Estimates for ideal, clean interfaces

crystal & theory & remark & work of interfacial separation [J m⁻²] \\
\hline
P42/mnm IrO2(100) on P-43m Cu3NbS4(110) & estimated r²SCAN+rVV10 & this method failed a lab check: work of separation & 1.66 \\
tetragonal Ta2B(001)/cubic CuI(110) interface & estimated r²SCAN+rVV10 & this method failed a lab check: work of separation & 1.75 \\